(11-20) Al4BaO7 surface (P6_3/m), from the bulk band edges; ML-r2SCAN; ionization potential: 6.46 eV
Tc (I-43m), dilute In solute; ML-r2SCAN; E_sol relative to the pure solute element: 0.42 eV
Fe2Te3O9 (C2/c), at 300 K; ML-r2SCAN+U; lattice thermal conductivity κ_pure of isotopically pure material: 2.83 W/m-K
SrCaSi (Pnma), Rh on Ca's site; ML-r2SCAN with HSE06 band edges (remark: further charges may be stable); (+/0) defect level above the top of the valence band: 0.26 eV